ML-r²SCAN+rVV10 predicts that amorphous Hf90Mg7Ti3 oxide (remark: a learned potential made the glass) has a density of 9.10 g/cm³.
ML-r²SCAN+rVV10 predicts that amorphous Cr39W25Se36 (remark: a learned potential made the glass) has a density of 8.72 g/cm³.
ML-r²SCAN+rVV10 predicts that a-Si₁₈.₈B₈.₈Zr₈.₁Ca₂.₇O₄₅.₆N₁₆ (remark: a learned potential made the glass) has a density of 3.12 g/cm³.
ML-r²SCAN+rVV10 gives Si0.57B0.43O0.93N0.57 glass (remark: a learned potential made the glass) a density of 2.28 g/cm³.